Neural-network predictions for real and hypothetical materials (not calculations)

[ML-DFT (r2SCAN)] Zr2Ta3V4Ge7 (C2, #5): predicted VBM–CBM gap = 0.00 eV
[ML-hybrid DFT (HSE06)] Mn2AlSb3O12 (Pnma, #62): high-frequency dielectric constant ε_∞ = 4.14
[ML-DFT (r2SCAN)] pyrochlore Sn2Nb2O7, (110) surface plane: ionization energy = 5.13 eV
[ML-r2SCANh] Ba2Sc3FePd2O12 (P21/m) (remark: without LO-TO splitting): ω_max(Γ) = 713 cm-1
[ML-r2SCAN with HSE06 band edges] RhSCN (R3m, #160), point defect P_S (remark: further charges may be stable): (0/-1) acceptor level above the valence band = 0.94 eV
[an ML model of a dielectric-dependent hybrid + spin-orbit coupling] BaZr0.25Ge0.75O3/LaAl0.75Lu0.25O3 heterojunction, pseudomorphic on KTaO3(001) (remark: this method failed a lab check): valence band offset E_v(BaZr0.25Ge0.75O3) − E_v(LaAl0.75Lu0.25O3) = -0.35 eV
[ML-r2SCAN+rVV10] monolayer GaSe on TiTe2: work of separation without relaxation = 0.25 J m-2
[ML-r2SCAN+rVV10 with HSE06 band edges] SiO2(101) (α-cristobalite type) covered by Be(0001): n-SBH = 4.52 eV